# Surrogate-model predictions for materials that may not exist

* amorphous 30.7La2O3–44.4ZrO2–24.8TeO2 (mol%): ML-r2SCAN+rVV10 (remark: a learned potential made the glass) elastic modulus 80 GPa
* melt-quenched amorphous Si-H-B (44 at.% H and 8 at.% B, balance Si, density 1.324 g/cm³): ML-r2SCAN+rVV10 (remark: a learned potential made the glass) ΔEf 0.15 eV/atom
* TiMgGa2 (P4/mmm), (110) slab: ML-RPBE adsorption energy of atomic carbon at the GGA-RPBE level 2.20 eV
* cubic K2Pt (111)/hexagonal Al5C3N (0001) heterostructure: ML-r2SCAN+rVV10 with HSE06 band edges valence-band edge of K2Pt above that of Al5C3N 0.30 eV
* GaP/In0.25Al0.5Ga0.25P heterostructure, strained to GaP (001): ML-HSE06 + SOC (remark: this method failed a lab check) conduction-band edge of In0.25Al0.5Ga0.25P above that of GaP -0.36 eV
* cubic Ni3Ge (111) grown on cubic PbTe (100): ML-r2SCAN+rVV10 (remark: this method failed a lab check) work of separation W_sep 1.38 J/m^2
* V7Sb3 (C2/m), neutral vacant Sb site, Sb-rich growth conditions: ML-DFT-r2SCAN formation energy 2.97 eV
* YNiAl (Cmcm): ML-DFT-r2SCAN plasma frequency 3.81 eV
* Pnma GdGaO3(100) on R-3m BaGeF6(10-10): ML-r2SCAN+rVV10 with HSE06 band edges (remark: 4f levels left out) valence-band edge of GdGaO3 above that of BaGeF6 3.27 eV
* ErTiTe2 (I-42d): ML-DFT-HSE06 (remark: 4f levels left out) predicted band gap Eg 0.43 eV
* FeRuIn2 (P4/mmm): ML-DFT-HSE06 predicted band gap Eg 0.00 eV
* CaGeTe2 (Cm): ML-r2SCANh static dielectric constant 45.3
* Si4Ni5Ge6O25 (P-1), T/K = 300: ML-DFT-r2SCAN kL (no isotope scattering) 9.9 W/(m K)
* HfSiS–ML WSSe (S side down) interface: ML-r2SCAN+rVV10 unrelaxed interfacial cleavage energy 0.29 J/m^2
* Ca9Zr6Cu4Au2 (C2/c): ML-DFT-r2SCAN room-temperature resistivity 128 μΩ·cm
* melt-quenched amorphous Ge0.3Te0.11Se0.38S0.21: ML-r2SCAN+rVV10 (remark: a learned potential made the glass) elastic modulus 15.9 GPa
* melt-quenched amorphous Ga0.1Ge0.2Si0.06S0.64: an ML model of a learned potential ρ 2.64 g/cm^3
* PbTiO3/K0.5Ag0.5NbO3 heterostructure, strained to KTa0.5Nb0.5O3 (001): an ML model of a dielectric-dependent hybrid + SOC (remark: this method failed a lab check) valence-band edge of PbTiO3 above that of K0.5Ag0.5NbO3 0.71 eV
* In2P2NbAu6 (Cmm2): ML-r2SCAN+rVV10 rigidity modulus 29.0 GPa
* CaFeF5 (C2/c), Ca on the Fe site, at the defect's most favorable μ limit: ML-r2SCAN with HSE06 band edges (remark: further charges may be stable) formation energy (EF = Eg/2) 1.70 eV
* Zn0.8125Cd0.1875S0.1875Se0.8125/In0.6875Ga0.3125P heterostructure, strained to InP0.9375Sb0.0625 (001): ML-HSE06 + SOC (remark: this method failed a lab check) valence-band edge of Zn0.8125Cd0.1875S0.1875Se0.8125 above that of In0.6875Ga0.3125P -0.43 eV
* Ba3La3Al4Zn4Ru4 (R3): ML-DFT-r2SCAN rigidity modulus 19.4 GPa
* Ba2YTaO6 (P21/c), (100) surface, from the bulk band edges: ML-DFT-r2SCAN VBM depth below vacuum 6.00 eV
* NiBSb2 (Cmcm), (101) slab: ML-DFT-r2SCAN surface formation energy 0.37 J/m^2
* Hf5Ge3N (P63/mcm), (11-22) slab: ML-DFT-r2SCAN surface formation energy 1.84 J/m^2
* melt-quenched amorphous Ge0.13Si0.3Te0.43Se0.14: an ML model of a learned potential ρ 4.17 g/cm^3
* Zn3CdO4 (I-42m), Zn on Cd's site, in the growth that favours it most: ML-r2SCAN+rVV10 with HSE06 band edges (remark: further charges may be stable) formation energy (EF = Eg/2) -0.08 eV
* Ba7SrSn12O32 (Cm), neutral vacant O site, O-rich growth conditions: ML-DFT-r2SCAN formation energy 3.82 eV
* Ta2Se–ML WSi2N4 interface: ML-r2SCAN+rVV10 unrelaxed interfacial cleavage energy 0.35 J/m^2
* Al2CuSi (P21/m), (10-1) slab: an ML model of the study of adsorption in HSE06 (starting from r2SCAN's structures) adsorption energy E_ads of H at the HSE06 level -0.24 eV
* tetragonal BaTiO3 (100) grown on tetragonal CuGaSe2 (110): ML-r2SCAN+rVV10 (remark: this method failed a lab check) work of separation W_sep 0.72 J/m^2
* UTe2As2S2Br4 (C2/m): ML-r2SCAN+rVV10 predicted band gap Eg 0.64 eV